Estimated by a model fitted to DFT

| Formula | Symmetry | System | Functional | Remark | Result |
|---|---|---|---|---|---|
| wurtzite GaN | - | Mn replacing a Ga atom next to Zn replacing a Ga atom | ML-HSE06 | shallow levels aren't counted | E(0/-1) − E_VBM 1.33 eV |
| 4H-SiC | P63mc | Ga on Si's site next to interstitial Na | estimated HSE06 | - | binding energy with pair and constituents neutral 3.58 eV |
| InGaZnO4 | P2/m | Ba at a site normally held by Ga adjacent to Si occupying one Zn site, an ordered alloy | ML-HSE06 | - | binding energy of the pair in charge state +1 0.91 eV |
| α-Al2O3 | - | Lu on Al's site next to Zn on Al's site | estimated HSE06 | - | binding energy at E_F = the valence band's top 0.04 eV |
| C | Fd-3m | Cr on C's site next to interstitial vanadium (V, which isn't a vacancy) | surrogate DFT-HSE06 | - | binding energy E_b for (Cr(C)-vanadium(i))^+1 from Cr(C)^0 + vanadium(i)^+1 (positive means attraction) 2.12 eV |
| wurtzite ZnO | - | interstitial Cu with charge +2 | ML-predicted r2SCAN | - | kinetic barrier to long-range diffusion 0.53 eV |
| β-Ga2O3 | C2/m | first-neighbour pair formed by As substituting for Ga and one Si atom in place of a host Ga atom | ML-predicted HSE06 | shallow levels aren't counted | +3/+1 thermodynamic level (from VBM) 2.55 eV |
| wurtzite AlN | - | Sn_Al substitutional defect immediately neighbouring Se at a site normally held by N | ML-HSE06 | - | complex binding energy, Se_N(+1) + Sn_Al(+1) → Se_N–Sn_Al(+2) -0.71 eV |
| polar orthorhombic HfO2 | - | interstitial Fe atoms, q = +3 | ML-estimated r2SCAN | - | migration barrier 2.91 eV |
| MgO | Fm-3m | Ga_O-Y_Mg pair | ML-predicted HSE06 | - | binding energy (positive if they attract) (between neutral defects) 3.56 eV |
| Hf0.5Zr0.5O2 in hafnia's polar orthorhombic form, with Hf and Zr in alternate (001) planes | - | Lu_Hf-H_i pair | surrogate HSE06 | - | energy gain upon Lu_Hf(-1) + H_i(+1) → Lu_Hf–H_i(0) 0.25 eV |
| Si-I | - | interstitial Fe atom with an extra O atom between lattice sites as its nearest neighbour | estimated HSE06 | - | binding energy (positive if they attract) (between neutral defects) 0.43 eV |
| zinc-blende InP | - | nearest-neighbour pair of substitutional Zr on the In site and the Cl_P substitutional defect | ML-HSE06 | shallow levels aren't counted | transition level above valence band (+3/+1) 0.66 eV |
| germanium | - | Ca on Ge's site next to a vacancy of Ge | ML-predicted HSE06 | - | energy gain upon Ca_Ge(0) + v_Ge(-1) → Ca_Ge–v_Ge(-1) 2.51 eV |
| rutile SnO2 | - | nearest-neighbour configuration of F at a site normally held by O and the Si_Sn substitutional defect | surrogate HSE06 | - | pair binding energy (F_O(+1) + Si_Sn(0) → F_O–Si_Sn(+1)) 0.43 eV |
| low quartz (SiO2) | - | nearest-neighbor pair of a Li interstitial and an extra, interstitial Li atom | ML-estimated HSE06 | shallow levels aren't counted | +2/0 ionization level above the VBM 4.97 eV |